formula  symmetry  case  theory  remark  result
amorphous Ta88W12 oxide  -  -  ML-r2SCAN with HSE06's shift  a learned potential made the glass; this method failed a lab check  estimated optical gap E_opt from Tauc extrapolation 4.35 eV
C6H6AsBrO3  P21/c  Br-site Se  ML-r2SCAN with HSE06 band edges  further charges may be stable  (-1/0) thermodynamic transition level above the valence band edge 2.51 eV
R-3c Ga2O3(0001) on P63/mmc MoTe2(0001)  -  -  ML-r2SCAN+rVV10  this method failed a lab check  work of separation (WoS) 0.47 J m⁻²
TiSiO4  Cmmm  Si on Ti's site, in the growth that favours it most  ML-r2SCAN with HSE06 band edges  further charges may be stable  E_form (E_F at midgap) 0.62 eV
LaPdSi2  Cmcm  (010) surface  ML-RPBE  -  energy of hydrogen adsorption with the revised Perdew–Burke–Ernzerhof (RPBE) functional -0.28 eV
GaAg2TlS4(101) slab  I-4  -  ML-r2SCAN meta-GGA  -  surface energy 0.36 J m⁻²
HgAl2S4  Fdd2  -  ML-HSE06 hybrid DFT  -  high-frequency relative permittivity 5.03
a-W0.61Hf0.22Ti0.17O2.61  -  -  ML-r2SCAN+rVV10  a learned potential made the glass  formation energy -2.66 eV per atom
Mo4Rb3K5O16  P1  interstitial H, defect formation energy minimized over growth conditions  ML-r2SCAN with HSE06 band edges  further charges may be stable  E_form (E_F at midgap) 0.49 eV
CuGa2 on GaN(10-10)  -  -  ML-r2SCAN with HSE06 band edges  this method failed a lab check  n-type barrier height 1.00 eV
Al2AgNaF8  P21/m  -  ML-r2SCAN and HSE06  -  static dielectric constant 6.7
a-Al0.43Na0.34Si0.23O1.28  -  -  ML-r2SCAN with HSE06's shift  a learned potential made the glass; this method failed a lab check  estimated optical gap E_opt from Tauc extrapolation 5.45 eV
Ga5Si  Cmce  (021) surface  an ML model of the study of adsorption in HSE06 (starting from r2SCAN's structures)  -  E_ads of CO (HSE06) -0.23 eV
barium hexafluoropalladate (BaPdF6)  R-3m  (10-10) face, from the bulk band edges  ML-r2SCAN meta-GGA  -  ionization energy 9.02 eV
Zn2Al11Ti3Ca3  Cmmm  -  ML-r2SCAN meta-GGA  -  ω_p 2.67 eV
Ti2ErAgO6  Pmc21  -  ML-r2SCAN+rVV10  -  bulk modulus K 181 GPa
In11Ca3  Immm  In–Ca antisite pair, charge: 0  ML-r2SCAN meta-GGA  -  site-exchange energy for two neighboring atoms 0.92 eV
RuCa2K3O6  C2/m  -  ML-r2SCAN, quasi-harmonic to first order  -  r2SCAN-calculated average linear thermal expansivity at T = 300 K 13.9 ppm/°C
a-Al0.64Ti0.2Si0.16O1.68  -  -  ML-r2SCAN meta-GGA  a learned potential made the glass  static dielectric constant 10.0
ZnPtY4  F-43m  -  ML-r2SCAN meta-GGA  -  estimated bandgap energy 0.00 eV
non-crystalline HfO₂-GeO₂-TiO₂-SiO₂ (molar ratio 79:11:6:4)  -  -  ML-r2SCAN meta-GGA  a learned potential made the glass  static dielectric constant 17.2
Pnma NaMgF3(001) on F-43m GaAs(100), fit 4  -  -  ML-r2SCAN+rVV10  this method failed a lab check  work of separation (WoS) 0.58 J m⁻²
C11H9Br2La3O4  P-1  -  ML-r2SCAN+rVV10  -  effective mass of electrons 11.7 m₀
P63/mcm Ti5Si3(10-11) deposited on Fm-3m MnSe(100)  -  -  ML-r2SCAN+rVV10 with HSE06 band edges  this method failed a lab check  n-type barrier height 1.08 eV